Rough figures, taken from calculations and perturbed at random

α-quartz SiO2 (P3221), Hf on Si's site next to Zr on Si's site
functional: approximate HSE06
pair binding energy at total charge -1: 0.12 eV

wurtzite ZnO, magnesium substituting for zinc next to tin replacing a zinc atom
functional: approximate HSE06
binding energy (positive if they attract) (between neutral defects): 0.53 eV

wurtzite BeO, one Li atom in place of a host Be atom paired with Li substituting for Be at nearest-neighbour distance
functional: approximate HSE06
complex binding energy, Li_Be(0) + Li_Be(+1) → Li_Be–Li_Be(+1): 0.56 eV

4H-SiC, B on Si's site next to N on C's site
functional: approximate HSE06
fixed-charge binding energy (q = 0): 0.71 eV